# Output of a DFT surrogate

[ML-HSE06] K2SiS4 [C2, monoclinic]: electronic contribution to the dielectric constant = 3.46
[ML-r2SCAN] melt-quenched amorphous Hf0.59Al0.23Ba0.18O1.485N0.147 (remark: a learned potential made the glass): low-frequency dielectric constant = 15.5
[ML-r2SCAN+rVV10] tetragonal CsN3(101) covered by 6H SiC(10-10) (remark: this method failed a lab check): interfacial work of separation = 1.08 J/m²
[ML-r2SCAN with HSE06 band edges] ZrRu/BAs(001) Schottky contact (remark: this method failed a lab check): n-type SBH = 1.08 eV
[ML-r2SCAN] melt-quenched amorphous Si0.77Ca0.23O1.4N0.247 (remark: a learned potential made the glass): low-frequency dielectric constant = 6.80
[ML-r2SCAN+rVV10] Ac4N2O3 [C2/m, monoclinic]: electron effective mass m* = 0.52 m_e
[ML-RPBE] (110) gadolinium aluminum garnet surface [Ia-3d, cubic]: oxygen adsorption energy calculated with the RPBE functional = 1.31 eV
[ML-r2SCAN and r2SCAN+rVV10] ZnScAlTe2Se2 [P1, triclinic]: electronic contribution to the dielectric constant = 7.25
[ML-r2SCAN] Al5Ga6Ir3Rh2Se4 [Cmcm]: E_f = -0.71 eV/atom
[ML-r2SCAN+rVV10] melt-quenched amorphous 49.3La2O3·50.7PbO (remark: a learned potential made the glass): E-modulus = 52.3 GPa
[ML-r2SCAN+rVV10] Rh(001) on polar orthorhombic hafnia-type ZrO2(110) (remark: this method failed a lab check): interfacial work of separation = 1.96 J/m²
[ML-r2SCAN] Be6Si8Sb11P3 [C2, monoclinic]: direction-averaged coefficient of linear thermal expansion (CLTE) at room temperature = 5.4 ppm/K